Compound & Theory & Remark & Work per unit area to separate the interface into two free surfaces [J/m²] \\
\hline
P4/nmm CaHI(001) on Fd-3m CoCr2O4(111) & ML-r²SCAN+rVV10 & this method failed a lab check & 0.36 \\
I4/mmm Pa(101) with a C2/m Nb$_{2}$Se(001) overlayer & ML-r²SCAN+rVV10 & this method failed a lab check & 2.15 \\
Pm-3m BaZrO3(100) on Pm-3m CsPtCl3(100) & ML-r²SCAN+rVV10 & this method failed a lab check & 0.54 \\
Cm ScAl$_{3}$N$_{4}$(010) [wurtzite (11-20)] with a P-62m Pd$_{2}$Si(11-21) overlayer & ML-r²SCAN+rVV10 & this method failed a lab check & 1.86 \\
R-3m LaCuO2(01-12) on Fm-3m BaF2(111) & ML-r²SCAN+rVV10 & this method failed a lab check & 0.73 \\
Cmcm ZrSi$_{2}$(021) with a Fd-3m YPt$_{2}$(111) overlayer & ML-r²SCAN+rVV10 & this method failed a lab check & 3.42 \\
P6$_{3}$/mmc SrCuAs(10-10) with an Imm2 Cu$_{2}$GeTe$_{3}$(101) overlayer & ML-r²SCAN+rVV10 & this method failed a lab check & 0.99 \\
R-3m B(10-11) with an I4/mmm SrO$_{2}$(001) overlayer, fit 2 & ML-r²SCAN+rVV10 & this method failed a lab check & 4.45 \\